Learned estimates of DFT results for real and hypothetical materials

LaRu3P2 (No. 191)
functional: ML-r2SCAN
phonon-limited resistivity at 300 K: 30 μΩ cm

Ba3P2O8(0001) (R-3m) covered by lanthanum oxyfluoride (100) (P4/nmm), coincidence cell 2
functional: ML-r²SCAN+rVV10
remark: this method failed a lab check
work of separation: 0.8 J/m²

Cs2ZnIn6HgF13 (No. 148)
functional: ML-HSE06
estimated band gap: 1.4 eV

amorphous B37Mo36Ti12W15
functional: ML-r2SCAN
remark: a learned potential made the glass; the modulus is about 15% above a fully relaxed glass's
Young's modulus: 254 GPa

PtCd (No. 227), (310) surface plane
functional: ML-RPBE
adsorption energy of N by RPBE: 1.4 eV

CsIO3 (No. 160), (11-20) surface plane, from the bulk band edges
functional: ML-r2SCAN
ionization energy: 6.3 eV

La2NiPdZn4 (No. 38)
functional: ML-r2SCAN
shear modulus: 27 GPa

BaPd2InSi (P4/nmm)
functional: ML-r2SCAN
shear modulus: 22 GPa

CrB on Si(110), with segregated Bi
functional: ML-r2SCAN
interface energy: 1.8 J/m²

amorphous AlTaOxNy (Al:Ta = 50:50, O:N = 87:13)
functional: ML-r²SCAN+rVV10
remark: a learned potential made the glass
density: 6.3 g/cm³

amorphous Ge19S69Si12
functional: ML-r²SCAN+D3
remark: a learned potential made the glass
estimated gap without tail states: 2.5 eV

ZrTi2Rh9 (No. 166)
functional: ML-r2SCAN
phonon-limited resistivity at 300 K: 22 μΩ cm